## Al0.875Ga0.125Sb/In0.25Al0.75As0.375Sb0.625 on InP(001)
ML-HSE06+SOC results
remark: this method failed a lab check
ΔE<sub>c</sub> (In<sub>0.25</sub>Al<sub>0.75</sub>As<sub>0.375</sub>Sb<sub>0.625</sub> relative to Al<sub>0.875</sub>Ga<sub>0.125</sub>Sb): 0.1 eV

## MgGa2O4 [Imma]
ML-r2SCAN+U results
remark: without LO-TO splitting
highest optical phonon frequency at Γ: 739 cm-1

## C<sub>14</sub>H<sub>20</sub>N<sub>2</sub>O<sub>3</sub>S [P-1]
ML-r2SCAN meta-GGA results
modulus of elasticity in shear: 5 GPa

## KHPO<sub>3</sub>F [P2<sub>1</sub>]
ML-HSE06 hybrid DFT results
predicted band gap E<sub>g</sub>: 7.3 eV

## Mg(0001) on AlF3(11−20) (rhombohedral trifluoride structure)
ML-r2SCAN+rVV10 with HSE06 band edges results
E<sub>c</sub> − E<sub>F</sub> at the interface: 1.8 eV

## MgIn2S4 [P-3m1]
ML-r2SCAN and r2SCAN+rVV10 results
ε(0): 10

## rhodium titanium antimonide Rh<sub>2</sub>TiSb [P6<sub>3</sub>/mmc], pair of Rh_Sb and Sb_Rh antisite defects, charge: 0
ML-r2SCAN meta-GGA results
total energy change on exchanging the positions of two nearby atoms: 2.4 eV

## Ag3SbTe4 [I-42m]
ML-r2SCAN meta-GGA results
average linear thermal expansivity at room temperature: 7 ×10⁻⁶ K⁻¹

## lutetium beryllium oxide Lu<sub>4</sub>Be<sub>3</sub>O<sub>9</sub> [P2<sub>1</sub>/c], point defect V<sub>Lu</sub>
ML-r2SCAN with HSE06 band edges results
remark: further charges may be stable
donor level (+1/0) above E<sub>v</sub>: 0.9 eV

## Ta3O7F [Cmmm]
ML-r2SCAN meta-GGA results
effective mass of electrons: 0.6 m_0

## titanium copper phosphide Ti<sub>2</sub>CuP<sub>2</sub> [P4/mbm], (221) surface plane
ML-r2SCAN meta-GGA results
work function Φ: 4.3 eV

## R-3m RbPrSe2(10-11) on P63/mmc GaS(0001)
ML-r2SCAN+rVV10 results
remark: this method failed a lab check
work of separation: 0.1 J m⁻²